Machine-learning estimates, not calculations

We ran ML-r2SCAN+rVV10 on F-43m NiMnSb(111) on P63/mmc Zn(0001) and found that its work of separation is 2.38 J/m².
When Na(100) deposited on SnO(001) is calculated with ML-r2SCAN+rVV10 (remark: this method failed a lab check: work of separation), the work of separation is 0.31 J/m².